Values estimated by a neural network for possibly hypothetical materials (not calculations):

We ran ML-DFT-r2SCAN on Mn2Na3F8 [C2/m] and found that its hydrostatic pressure coefficient of the energy gap is -11 meV/GPa.
When Ga3K6F14 [P3] is calculated with ML-DFT-r2SCAN, the hydrostatic pressure coefficient of the energy gap is 43 meV/GPa.
When GeCaF6 [R-3] is calculated with ML-r²SCAN+U, the hydrostatic pressure coefficient of the energy gap is 70 meV/GPa.
When MnCa3Se4 [P-43m] is calculated with ML-r²SCAN+rVV10, the hydrostatic pressure coefficient of the energy gap is 4 meV/GPa.
We ran ML-DFT-r2SCAN on Zn3TeO6 (zinc orthotellurate) [R-3] and found that its hydrostatic pressure coefficient of the energy gap is 37 meV/GPa.
When Cs2S2 (dicesium disulfide) [Immm] is calculated with ML-r²SCAN+rVV10, the hydrostatic pressure coefficient of the energy gap is 12 meV/GPa.
When AlMnGd3S7 [P6_3] is calculated with ML-DFT-r2SCAN, the hydrostatic pressure coefficient of the energy gap is -5 meV/GPa.
We ran ML-DFT-r2SCAN on SnZrMg2O6 [Fm-3m] and found that its hydrostatic pressure coefficient of the energy gap is 42 meV/GPa.